According to ML-HSE06 + SOC, the Ge0.3125Si0.6875–Ge0.75Si0.25 heterointerface (substrate: Si0.5Ge0.5(110)) (remark: this method failed a lab check) has a conduction-band offset (Si0.25Ge0.75 minus Si0.6875Ge0.3125) of 0.20 eV.
According to ML-r²SCAN+rVV10 with HSE06 band edges, Al3Sc(111) on LaScO3(010) (orthorhombic perovskite structure) has an electron barrier height of 2.31 eV.
According to ML-r²SCAN+rVV10, Mg2TaIn3Se6 (space group I-43m) (at 300 K) has a lattice contribution to thermal conductivity in the isotopically pure limit of 0.50 W/(m K).
According to ML-r²SCAN+rVV10, monolayer PtS2 on Ni(111) has a work of separation without relaxation of 1.77 J m-2.